Q: What does ML-r2SCAN give for PbSnO$_4$ in P2/c (at 300 kelvin)?
A: The tunnelling percent of conductivity is 2.